Surrogate-model predictions

Task: estimate the estimated r²SCAN+rVV10 result for the Er(10-11) [P63/mmc]/MgAu(110) [Pm-3m] interface.
Answer: ideal work of separation 2.31 J/m^2

Q: What does estimated r²SCAN+rVV10 give for the K2S(111) [Fm-3m]/Ge2ON2(010) [Cmc21] interface?
A: The ideal work of separation is 1.14 J/m^2.

Q: What does estimated r²SCAN+rVV10 give for the PbTiO3(100) [P4mm]/Sb2S3(101) [Pnma] interface?
A: The ideal work of separation is 0.5 J/m^2.

Q: What does estimated r²SCAN+rVV10 give for the AuSn(0001) [P63/mmc]/ZrRh3(110) [Pm-3m] interface?
A: The ideal work of separation is 3.14 J/m^2.

Task: estimate the estimated r²SCAN+rVV10 result for the Ta4AlC3(0001) [P63/mmc]/YB4(100) [P4/mbm] interface.
Answer: ideal work of separation 2.95 J/m^2

Q: What does estimated r²SCAN+rVV10 give for the Ta(110) [Im-3m]/TaTe2(20-1) [C2/m] interface?
A: The ideal work of separation is 1.86 J/m^2.

Q: What does estimated r²SCAN+rVV10 give for the MgBe2N2(0001) [P-3m1]/SiO2(101) [P41212] interface?
A: The ideal work of separation is 2.05 J/m^2.

Task: estimate the estimated r²SCAN+rVV10 result for the V3Si(100) [Pm-3n]/RbH(100) [Fm-3m] interface (remark: this method failed a lab check: work of separation).
Answer: ideal work of separation 0.99 J/m^2

Q: What does estimated r²SCAN+rVV10 give for Sr(111) on CaO(110) (rock salt structure) (remark: this method failed a lab check: a work of adhesion's change between two substrates)?
A: The ideal work of separation is 1.1 J/m^2.

Q: What does estimated r²SCAN+rVV10 give for the GeSe(100) [Pnma]/YNiBi(110) [F-43m] interface?
A: The ideal work of separation is 1 J/m^2.

Task: estimate the estimated r²SCAN+rVV10 result for I4/mmm TiGa3(001) on Fm-3m LaSe(100).
Answer: ideal work of separation 1.5 J/m^2

Q: What does estimated r²SCAN+rVV10 give for Fm-3m YH2(111) on Pna21 ZnCl2(100) (remark: this method failed a lab check: work of separation)?
A: The ideal work of separation is 1.26 J/m^2.